# Predictions of a model fitted to DFT for real and hypothetical materials (not simulated directly)

According to ML-r2SCAN+rVV10, quasi-harmonic to first order, Ag2La3SbTe4Se3 (No. 160) has a mean linear thermal expansion coefficient at 300 K from r2SCAN of 11.6 10⁻⁶/K.

At the ML-r2SCAN, quasi-harmonic to first order level, Al5Cu4Ru7 (No. 99) shows a mean linear thermal expansion coefficient at 300 K from r2SCAN of 9.0 10⁻⁶/K.

According to ML-DFT-r2SCAN, MgCu2SiS4 (No. 31) has an average linear thermal expansion coefficient at 300 K of 9.6 10⁻⁶/K.

According to ML-DFT-r2SCAN, Ga4Au2Y3 (No. 149) has an average linear thermal expansion coefficient at 300 K of 12.9 10⁻⁶/K.

According to ML-r2SCAN+rVV10, quasi-harmonic to first order, CdCa3S4 (No. 215) has a mean linear thermal expansion coefficient at 300 K from r2SCAN of 4.0 10⁻⁶/K.

According to ML-r2SCAN, quasi-harmonic to first order, Ir3Ag (No. 139) has a mean linear thermal expansion coefficient at 300 K from r2SCAN of 8.9 10⁻⁶/K.

At the ML-r2SCAN, quasi-harmonic to first order level, La2Cu4Ag8Sn (P4/mmm) shows a mean linear thermal expansion coefficient at 300 K from r2SCAN of 18.4 10⁻⁶/K.

According to ML-r2SCAN, quasi-harmonic to first order, W3MnRh4 (Pmm2) has a mean linear thermal expansion coefficient at 300 K from r2SCAN of 7.5 10⁻⁶/K.

According to ML-DFT-r2SCAN, Ga3MnAs4 (No. 215) has an average linear thermal expansion coefficient at 300 K of 6.4 10⁻⁶/K.

At the ML-r2SCAN, quasi-harmonic to first order level, GaCu3 (No. 221) shows a mean linear thermal expansion coefficient at 300 K from r2SCAN of 17.0 10⁻⁶/K.

According to ML-DFT-r2SCAN, Na2RhH5 (Pnma) has an average linear thermal expansion coefficient at 300 K of 29.1 10⁻⁶/K.

According to ML-r2SCAN, quasi-harmonic to first order, magnesium orthogermanate (No. 122) has a mean linear thermal expansion coefficient at 300 K from r2SCAN of 1.3 10⁻⁶/K.